Calculated results with some random noise added

polar orthorhombic HfO2 (Pca21, orthorhombic), Si_Hf–V_O pair | approximate hybrid DFT (HSE06) | (1+/2+) level relative to the valence band maximum 4.21 eV
α-Al2O3 (R-3c), Si on Al's site next to Si on Al's site | approximate hybrid DFT (HSE06) | (2-/2+) level relative to the valence band maximum 6.68 eV